{"formula": "NiGaLu3O7", "sg": "P-1", "xc": "ML-r²SCAN+U", "predicted smallest direct gap [eV]": 3.49}
{"formula": "CaTiP2O8", "sg": "C2/c", "xc": "ML-HSE06", "predicted smallest direct gap [eV]": 4.36}